Machine-learning estimates for materials that may not exist:

We ran ML-DFT-HSE06 on the (001) surface of RbCoF4 in P-1 (from the bulk band edges) and found that its E_vac − E_VBM is 8.57 eV.
We ran ML-DFT-r2SCAN on the (010) surface of Al2Ti2O7 in C2/m (from the bulk band edges) and found that its E_vac − E_VBM is 7.58 eV.
We ran ML-DFT-r2SCAN on Sr3Pa6Bi4O24(100) in #14 (from the bulk band edges) and found that its E_vac − E_VBM is 5.23 eV.
We ran ML-DFT-r2SCAN on InAsO4·H2O(010) in #2 (from the bulk band edges) and found that its E_vac − E_VBM is 7.68 eV.